bismuth telluride (BiTe<sub>2</sub>) [P2<sub>1</sub>/c], N atom occupying a Te lattice site, in the growth that favours it most by ML-r2SCAN+rVV10 with HSE06 band edges (remark: further charges may be stable) => formation energy with the Fermi level at midgap 3.5 eV
Sr2DyNbO6 [P21/c], N on O's site, in the growth that favours it most by ML-r2SCAN with HSE06 band edges (remark: further charges may be stable) => formation energy with the Fermi level at midgap 1.8 eV
C<sub>8</sub>H<sub>16</sub>CuN<sub>2</sub>O<sub>5</sub> [Pmmn], F atom occupying an O lattice site, in the growth that favours it most by ML-r2SCAN+rVV10 with HSE06 band edges (remark: further charges may be stable) => formation energy with the Fermi level at midgap 1.6 eV
Mg<sub>2</sub>O<sub>4</sub>Si [Pnma], interstitial Na atom by an ML model of the study of a defect (r2SCAN, against HSE06's band edges) (remark: further charges may be stable) => mid-gap defect formation energy in the most favourable chemical-potential limit 1.1 eV
barium sulfide (BaS) [Fm-3m], La atom occupying a Ba lattice site, in the growth that favours it most by ML-r2SCAN with HSE06 band edges (remark: further charges may be stable) => formation energy with the Fermi level at midgap -1.2 eV
AlGeO<sub>3</sub> [P-31m], N atom occupying an O lattice site, in the growth that favours it most by ML-r2SCAN with HSE06 band edges (remark: further charges may be stable) => formation energy with the Fermi level at midgap 3.1 eV
aluminum nitride (AlN) [P4<sub>2</sub>/mnm], interstitial Pd atom, in the growth that favours it most by ML-r2SCAN with HSE06 band edges (remark: further charges may be stable) => formation energy with the Fermi level at midgap 6.3 eV
HfOS [P2<sub>1</sub>3], interstitial I atom, in the growth that favours it most by ML-r2SCAN with HSE06 band edges (remark: further charges may be stable) => formation energy with the Fermi level at midgap 6.9 eV
C<sub>9</sub>H<sub>14</sub>N<sub>2</sub>O<sub>2</sub>S<sub>2</sub> [P-1], interstitial Mg atom by an ML model of the study of a defect (r2SCAN+rVV10, against HSE06's band edges) (remark: further charges may be stable) => mid-gap defect formation energy in the most favourable chemical-potential limit 3.8 eV
ZnGa2Te4 [I-4], F on Te's site, in the growth that favours it most by ML-r2SCAN+rVV10 with HSE06 band edges (remark: further charges may be stable) => formation energy with the Fermi level at midgap 1.8 eV
As<sub>4</sub>CdIn<sub>2</sub>Si [I-42m], Zn atom occupying an In lattice site by an ML model of the study of a defect (r2SCAN+rVV10, against HSE06's band edges) (remark: further charges may be stable) => mid-gap defect formation energy in the most favourable chemical-potential limit 0.3 eV
Mg3HgTe4 [P-43m], Al on Mg's site by an ML model of the study of a defect (r2SCAN+rVV10, against HSE06's band edges, with one trapped carrier's self-interaction removed) (remark: further charges may be stable) => mid-gap defect formation energy in the most favourable chemical-potential limit 0.0 eV
B<sub>2</sub>S<sub>4</sub>Sr [P2<sub>1</sub>/c], native B interstitial, in the growth that favours it most by ML-r2SCAN with HSE06 band edges (remark: further charges may be stable) => formation energy with the Fermi level at midgap 3.0 eV
CdCl<sub>3</sub>H<sub>3</sub>O [C2/c], native O interstitial, in the growth that favours it most by ML-r2SCAN with HSE06 band edges (remark: further charges may be stable) => formation energy with the Fermi level at midgap 2.1 eV
Al<sub>26</sub>As<sub>26</sub>MgTe [F-43m], antisite Te on the Al sublattice, in the growth that favours it most by ML-r2SCAN+rVV10 with HSE06 band edges (remark: further charges may be stable) => formation energy with the Fermi level at midgap 2.6 eV
calcium scandium oxide (CaSc<sub>2</sub>O<sub>4</sub>) [Cmcm], Al atom occupying a Sc lattice site, in the growth that favours it most by ML-r2SCAN with HSE06 band edges (remark: further charges may be stable) => formation energy with the Fermi level at midgap 0.7 eV
Mg2GeSe4 [Pnma], Mg on Ge's site, in the growth that favours it most by ML-r2SCAN with HSE06 band edges (remark: further charges may be stable) => formation energy with the Fermi level at midgap 1.5 eV
P<sub>3</sub>SbSn<sub>2</sub>Zn<sub>2</sub> [C2], Mn atom occupying a Sn lattice site by an ML model of the study of a defect (r2SCAN+rVV10, against HSE06's band edges) (remark: further charges may be stable) => mid-gap defect formation energy in the most favourable chemical-potential limit 1.0 eV
Sr2RhTaO6 [I4/m], W on Ta's site, in the growth that favours it most by ML-r2SCAN with HSE06 band edges (remark: further charges may be stable) => formation energy with the Fermi level at midgap 0.7 eV
double perovskite La<sub>2</sub>O<sub>6</sub>PtZn, interstitial H atom, in the growth that favours it most by ML-r2SCAN with HSE06 band edges (remark: further charges may be stable) => formation energy with the Fermi level at midgap 1.4 eV
copper scandium oxide (CuScO<sub>2</sub>) [R-3m], Cl atom occupying an O lattice site, in the growth that favours it most by ML-r2SCAN with HSE06 band edges (remark: further charges may be stable) => formation energy with the Fermi level at midgap 2.9 eV
X1-O<sub>5</sub>SiY<sub>2</sub>, Ag atom occupying a Si lattice site, in the growth that favours it most by ML-r2SCAN with HSE06 band edges (remark: further charges may be stable) => formation energy with the Fermi level at midgap 2.3 eV
AgAsGa<sub>2</sub>Se<sub>2</sub> [I-4m2], S atom occupying a Se lattice site, in the growth that favours it most by ML-r2SCAN+rVV10 with HSE06 band edges (remark: further charges may be stable) => formation energy with the Fermi level at midgap 0.1 eV
magnesium silicide (Mg<sub>2</sub>Si) [Fm-3m], Rh atom occupying a Mg lattice site, in the growth that favours it most by ML-r2SCAN with HSE06 band edges (remark: further charges may be stable) => formation energy with the Fermi level at midgap 2.2 eV
Al<sub>4</sub>AsSb<sub>3</sub> [P-43m], Yb atom occupying an Al lattice site, in the growth that favours it most by ML-r2SCAN+rVV10 with HSE06 band edges (remark: further charges may be stable) => formation energy with the Fermi level at midgap 2.0 eV
cerium platinum zirconium oxide (Ce<sub>8</sub>Pt<sub>2</sub>ZrO<sub>20</sub>) [P1], native Zr interstitial, in the growth that favours it most by ML-r2SCAN with HSE06 band edges (remark: further charges may be stable) => formation energy with the Fermi level at midgap 4.2 eV
Bi<sub>2</sub>O<sub>10</sub>STe<sub>2</sub> [C2/c], F atom occupying an O lattice site, in the growth that favours it most by ML-r2SCAN with HSE06 band edges (remark: further charges may be stable) => formation energy with the Fermi level at midgap 0.4 eV
silver zirconium selenide (Ag<sub>2</sub>ZrSe<sub>3</sub>) [P1], Sr atom occupying an Ag lattice site by an ML model of the study of a defect (r2SCAN+rVV10, against HSE06's band edges) (remark: further charges may be stable) => mid-gap defect formation energy in the most favourable chemical-potential limit 1.4 eV
calcium tungsten oxide (Ca<sub>3</sub>WO<sub>6</sub>) [R-3], interstitial H atom, in the growth that favours it most by ML-r2SCAN with HSE06 band edges (remark: further charges may be stable) => formation energy with the Fermi level at midgap 0.2 eV
barium scandium tantalum oxide (Ba<sub>2</sub>ScTaO<sub>6</sub>) [I4/m], antisite Sc on the Ba sublattice, in the growth that favours it most by ML-r2SCAN with HSE06 band edges (remark: further charges may be stable) => formation energy with the Fermi level at midgap 0.6 eV
chalcopyrite CdSb<sub>2</sub>Si, C atom occupying a Sb lattice site, in the growth that favours it most by ML-r2SCAN+rVV10 with HSE06 band edges (remark: further charges may be stable) => formation energy with the Fermi level at midgap 2.5 eV
Eu<sub>3</sub>In<sub>2</sub>Nb<sub>2</sub>O<sub>20</sub>Ta<sub>3</sub> [Pc], O vacancy, in the growth that favours it most by ML-r2SCAN with HSE06 band edges (remark: further charges may be stable) => formation energy with the Fermi level at midgap -0.7 eV